Machine-learning estimates, not calculations

orthorhombic Ru2Si(010) grown on cubic LaPd3(110)
functional: ML-predicted r²SCAN+rVV10
work of separation: 3.5 J m⁻²

cubic LaTe(100) grown on face-centered cubic Al(110)
functional: ML-predicted r²SCAN+rVV10
work of separation: 1.1 J m⁻²

body-centered cubic Mo(111) grown on hexagonal Hf(10-10)
functional: ML-predicted r²SCAN+rVV10
work of separation: 4.5 J m⁻²

3C-Ag(111) grown on β-Co(110)
functional: ML-predicted r²SCAN+rVV10
work of separation: 2.7 J m⁻²

Pnma ZrGe(010) on P63/mmc Ru(10-10)
functional: ML-predicted r²SCAN+rVV10
work of separation: 4.1 J m⁻²

tetragonal SrWO4(112) grown on rhombohedral RbDyO2(10-14)
functional: ML-predicted r²SCAN+rVV10
work of separation: 0.8 J m⁻²

cubic GeTe(111) grown on orthorhombic Ag5SbS4(110)
functional: ML-predicted r²SCAN+rVV10
work of separation: 0.7 J m⁻²

Pb(001)–TiN(001) interface
functional: ML-predicted r²SCAN+rVV10
remark: this method has passed no lab check, and failed one on pairs that react
work of separation: 0.8 J m⁻²

orthorhombic Ba2ZnAs2(110) grown on monoclinic PbTi3O7(001)
functional: ML-predicted r²SCAN+rVV10
work of separation: 0.9 J m⁻²

Pt(111)–NiSi2(111) interface
functional: ML-predicted r²SCAN+rVV10
remark: this method has passed no lab check, and failed one on pairs that react
work of separation: 4.1 J m⁻²

P63/mmc Ru(10-10) on P-3m1 CaMg2N2(10-11)
functional: ML-predicted r²SCAN+rVV10
remark: this method failed a lab check: work of separation
work of separation: 1.9 J m⁻²

orthorhombic TiSi(001) grown on tetragonal TeO2(110)
functional: ML-predicted r²SCAN+rVV10
remark: this method failed a lab check: work of separation
work of separation: 2.3 J m⁻²

cubic AlP(100) grown on trigonal CaCd2Sb2(0001)
functional: ML-predicted r²SCAN+rVV10
work of separation: 1.1 J m⁻²

cubic K2SiF6(111) grown on hexagonal GaN(0001)B
functional: ML-predicted r²SCAN+rVV10
work of separation: 0.7 J m⁻²

cubic Nb3Sn(110) grown on pyrochlore Bi2Ru2O7(110)
functional: ML-predicted r²SCAN+rVV10
work of separation: 5.1 J m⁻²

tetragonal Ti2N(210) grown on cubic Ge(110)
functional: ML-predicted r²SCAN+rVV10
remark: this method failed a lab check: work of separation
work of separation: 2.9 J m⁻²

face-centered cubic Rh(100) grown on orthorhombic Ag3Sn(001)
functional: ML-predicted r²SCAN+rVV10
work of separation: 3.2 J m⁻²

Al3Sc(111)–brookite-structured TiO2(001) interface
functional: ML-predicted r²SCAN+rVV10
remark: this method failed a lab check: a work of adhesion's change between two substrates
work of separation: 1.6 J m⁻²

tetragonal TiAlN2(001) [rock salt (100)] grown on orthorhombic NiGe(101)
functional: ML-predicted r²SCAN+rVV10
work of separation: 2.5 J m⁻²

cubic HgF2(111) grown on hexagonal MoTe2(0001)
functional: ML-predicted r²SCAN+rVV10
work of separation: 0.5 J m⁻²

orthorhombic HfSi2(010) grown on tetragonal BaSe3(100)
functional: ML-predicted r²SCAN+rVV10
remark: this method failed a lab check: work of separation
work of separation: 2.5 J m⁻²

Cmc21 MoP2(111) on I41/amd Sn(101)
functional: ML-predicted r²SCAN+rVV10
work of separation: 1.5 J m⁻²

Fm-3m Co2FeAl(111) on P213 PtAl(111)
functional: ML-predicted r²SCAN+rVV10
work of separation: 4.7 J m⁻²

face-centered cubic Rh(110) grown on hexagonal MoSe2(0001)
functional: ML-predicted r²SCAN+rVV10
remark: this method failed a lab check: work of separation
work of separation: 1.5 J m⁻²

cubic ZnTe(110) grown on cubic ScN(100)
functional: ML-predicted r²SCAN+rVV10
work of separation: 0.5 J m⁻²

trigonal Ti2O(0001) grown on hexagonal Mo2GaC(0001)
functional: ML-predicted r²SCAN+rVV10
work of separation: 5.9 J m⁻²

body-centered cubic Li(110) grown on NaCl-type TbN(100)
functional: ML-predicted r²SCAN+rVV10
remark: this method failed a lab check: work of separation
work of separation: 1.2 J m⁻²

cubic MgAu(111) grown on tetragonal CoPt(101)
functional: ML-predicted r²SCAN+rVV10
work of separation: 2.7 J m⁻²

Pnma SrCaSi(001) on R-3m MgB9N(0001)
functional: ML-predicted r²SCAN+rVV10
work of separation: 1.5 J m⁻²

Cmcm SrSn(010) on P63/mmc TiSe(10-10)
functional: ML-predicted r²SCAN+rVV10
work of separation: 0.6 J m⁻²

rhombohedral Ti5Al2C3(0001) grown on cubic ScS(100)
functional: ML-predicted r²SCAN+rVV10
work of separation: 2.4 J m⁻²

Pb(111)–TiN(001) interface
functional: ML-predicted r²SCAN+rVV10
remark: this method has passed no lab check, and failed one on pairs that react
work of separation: 0.9 J m⁻²